Surrogate-model predictions

When a complex of a carbon atom occupying an aluminum site and strontium replacing an aluminum atom in w-AlN is calculated with estimated HSE06 (remark: shallow levels aren't counted), the (0/-1) level measured from the valence band maximum is 4.45 eV.

When substitutional Au on the C sublattice paired with a Co_i interstitial in diamond is calculated with surrogate HSE06, the binding energy of the -2 complex is 4.03 eV.

When Ag in place of one Hf atom paired with an O_i interstitial in monoclinic HfO2 (P21/c) is calculated with ML-predicted HSE06 (remark: shallow levels aren't counted), the location of ε(-3/-5) above the valence band edge is 3.11 eV.

When Se at a site normally held by As and the Si-on-B substitution side by side in zinc-blende BAs is calculated with ML-estimated HSE06, the binding energy (positive if they attract) (Fermi level at the valence band's top) is -0.62 eV.

We ran estimated HSE06 on the K_i-O_i complex in α-quartz SiO2 (remark: shallow levels aren't counted) and found that its thermodynamic +2/+1 level above the valence band is 0 eV.

We ran estimated HSE06 on P on Sn's site next to a vacancy of O in litharge-type SnO and found that its binding energy at E_F = the conduction band's bottom is 0.42 eV.

We ran ML-HSE06 on one Ga atom in place of a host O atom adjacent to one La atom in place of a host Al atom in corundum (Al2O3) and found that its charge-neutral pair binding energy is 0.99 eV.

We ran estimated HSE06 on an interstitial F atom immediately neighbouring the H_i defect in BN (F-43m) (remark: shallow levels aren't counted) and found that its +1/0 level, VBM-referenced is 0.28 eV.

When a H atom at an interstitial site beside a H atom at an interstitial site in zinc-blende GaAs (F-43m) is calculated with ML-HSE06, the binding energy associated with H_i(-1) + H_i(+1) → H_i–H_i(0) is 1.89 eV.

We ran ML-predicted r2SCAN on interstitial Bi diffusion in Y2O3 (Ia-3) (bixbyite, charge +3) and found that its kinetic barrier to long-range diffusion is 1.7 eV.

We ran ML-r2SCAN on Sb_i carrying total charge -1 in SnO2 (P42/mnm) (rutile) and found that its energy barrier for diffusion (excluding formation) is 0.75 eV.

We ran ML-predicted HSE06 on a nearest-neighbor pair of Pd in place of one Si atom and Au substituting for Si in silicon and found that its binding energy (positive if they attract) (Au_Si(0) + Pd_Si(+1) → Au_Si–Pd_Si(+1)) is 1.48 eV.

We ran estimated HSE06 on a complex of C substituting for La and La substituting for O in hexagonal La2O3 and found that its association energy for C_La(-3) + La_O(-1) → C_La–La_O(-4) is 4.02 eV.

When Cl at a C site paired with Sb substituting for C in 3C-SiC is calculated with ML-HSE06, the binding energy of the neutral pair is -0.13 eV.

When P migration by the vacancy mechanism in Ag (Fm-3m) (fcc, on Ag's site, paired with a vacancy of Ag) is calculated with ML-estimated r2SCAN, the hopping barrier for long-range diffusion is 0.53 eV.

When F on the O site next to interstitial K in bixbyite In2O3 is calculated with estimated HSE06, the reaction energy gain for F_O(+1) + K_i(+1) → F_O–K_i(+2) is -0.3 eV.

We ran estimated HSE06 on In on Be's site next to a vacancy of Be in alpha-BeO (remark: shallow levels aren't counted) and found that its +1/0 thermodynamic level below the CBM is 8.18 eV.

We ran estimated HSE06 on the nearest-neighbour configuration of a single Y atom replacing Ga and O at a site normally held by N in wurtzite GaN and found that its equilibrium binding energy at the valence band's top is 0.45 eV.

We ran ML-estimated HSE06 on the Al_Si-Cl_O complex in HfSiO4 (I41/amd) and found that its association energy for Al_Si(+1) + Cl_O(+2) → Al_Si–Cl_O(+3) is 1.21 eV.

When Au migration by the interstitial mechanism in LaAlO3 (R-3c) (rhombohedral, charge +3) is calculated with surrogate r2SCAN, the migration barrier is 2.26 eV.

We ran ML-predicted HSE06 on an extra Ni atom between lattice sites paired with Cu substituting for Zr at nearest-neighbour distance in monoclinic ZrO2 (P21/c) and found that its binding energy (positive if they attract) (Fermi level at mid-gap) is 1.91 eV.

We ran ML-predicted HSE06 on interstitial Cu beside substitutional Mo on the Ga sublattice in β-Ga2O3 (C2/m) and found that its binding energy of the pair in charge state +4 is -1.16 eV.

We ran ML-estimated HSE06 on the B_In-P_In pair in zinc-blende InP and found that its association energy for B_In(0) + P_In(+2) → B_In–P_In(+2) is 0.02 eV.

We ran ML-predicted HSE06 on the 1NN complex of the V_Si defect with one B atom in place of a host Si atom in β-Si3N4 (remark: shallow levels aren't counted) and found that its transition level above valence band (-3/-4) is 3.55 eV.